SrZr0.25Sn0.75O3/CaTiO3 on SrTiO3(001); an ML model of a dielectric-dependent hybrid+SOC (remark: this method failed a lab check); conduction band offset (second layer relative to the first layer) -1.21 eV
HfTh3Al8N12 in R-3m, no. 166; ML-r²SCAN; estimated band-gap energy 0.00 eV
Fm-3m CdO(100) on P-4m2 Ga2AsP(112) [zincblende (110)], fit 4; ML-r²SCAN+rVV10 with HSE06 band edges; valence band offset (film relative to the substrate) -1.46 eV
WN2F4 in P-1, no. 2; ML-HSE06; ion-clamped dielectric constant 2.24
SrTiO3 in P4mm, (100) surface, from the bulk band edges; ML-HSE06; ionization potential (IP) 6.40 eV
monolayer InSe/Bi(01-12) interface; ML-r²SCAN+rVV10 with HSE06 band edges (remark: this method failed a lab check); electron barrier height 0.22 eV
Ru(0001) on HfGeO4(112) (scheelite structure); ML-r²SCAN+rVV10 with HSE06 band edges; electron barrier height 2.85 eV
Mg3Sc4Nb3Si8(100) slab in P-1, no. 2; an ML model of the study of adsorption in HSE06 (starting from r²SCAN's structures); H adsorption energy (HSE06) -0.67 eV
CaHfO3/BaSnO3 heterojunction, (001) orientation, at the in-plane lattice constant of CaTiO3; an ML model of a dielectric-dependent hybrid+SOC (remark: this method failed a lab check); conduction band offset (second layer relative to the first layer) -3.21 eV
CuIn5Se8 in P-42m, no. 111, interstitial Cu diffusion, ion charge: 1, path: the easiest; ML-HSE06 on a learned potential's paths; activation energy for migration 0.46 eV
Mg3RhFe2In3 in P-62m, no. 189; ML-r²SCAN; elastic shear modulus 36.0 GPa
WOsGe(210) slab in F-43m, no. 216; ML-r²SCAN; work function Φ 4.53 eV
Cu(Sb) alloy at 650 K; ML-r²SCAN; intergranular segregation free energy -0.72 eV
TiCu/4H-SiC(0001) Schottky contact; ML-r²SCAN; interfacial energy per unit area (γ_int) 1.09 J/m2
amorphous As19Ge30Te40Se11; ML-HSE06 (remark: a learned potential made the glass); estimated gap without tail states 1.40 eV
Ta3Be on amorphous SiO2; ML-r²SCAN (remark: a learned potential made the glass); work of separation with slabs frozen at the interface geometry 2.50 J/m2
C33Si35Al14H18 glass (ρ = 1.775 g/cm³); ML-r²SCAN+rVV10 (remark: a learned potential made the glass); formation energy relative to the pure elements 0.10 eV per atom
BaCo2(PO4)2 in P-3, no. 147; ML-r²SCAN+U; elastic shear modulus 21.1 GPa
P6/mmm LaCu2(10-11) on P42/mcm AgTaF6(110); ML-r²SCAN+rVV10 (remark: this method failed a lab check); separation work 1.74 J/m2
orthorhombic SrZrO3(010) on a cubic InSb(100) substrate; ML-r²SCAN+rVV10 with HSE06 band edges; valence band offset (film relative to the substrate) -3.44 eV
Rb(O2)4(11-3) slab in C2/m, no. 12; ML-r²SCAN+rVV10; specific surface energy 0.23 J/m2
Y5ScTe4 in I4/mmm, no. 139; ML-r²SCAN+rVV10; estimated band-gap energy 0.00 eV
CsBa(BH4)3 in P21212, no. 18; ML-r²SCAN; estimated band-gap energy 6.31 eV
hexagonal WC(10-10) deposited on tetragonal WO3(001); ML-r²SCAN+rVV10 with HSE06 band edges (remark: this method failed a lab check); electron barrier height -0.59 eV
film of cubic KCl(100) on cubic Li2S(110), fit 2; ML-r²SCAN+rVV10 (remark: this method failed a lab check); separation work 0.29 J/m2
Nb3Rh/Ga2AsP(110) Schottky contact; ML-r²SCAN; interfacial energy per unit area (γ_int) 0.58 J/m2
amorphous Al2O3–crystalline Ta3ZrN4 interface, with 2 O/nm² at the interface; ML-r²SCAN (remark: a learned potential made the glass); work of separation with slabs frozen at the interface geometry 1.72 J/m2
Cu3Re2O10 in R-3m, no. 166; ML-r²SCAN+U (remark: without LO-TO splitting); highest-frequency Γ mode without LO–TO splitting 1004 1/cm
BaIr4S8 in C2/m; ML-r²SCAN; bulk modulus B 112 GPa
Mg5Zn5Ga8Au8 in R-3m, no. 166, neutral vacant Ga site, Ga-rich limit; ML-r²SCAN; formation energy 0.69 eV
Co16Si15As in P1, no. 1; ML-r²SCAN; bulk modulus B 220 GPa
K4CoSiSO4 in Cm, no. 8; ML-r²SCAN+rVV10; effective mass of a hole (m*_h) 14.3 mₑ